Surrogate-model predictions

1. TaSi2(10-11) on Li(100): ML-predicted r2SCAN+rVV10 work of separation W_sep 2.1 J/m2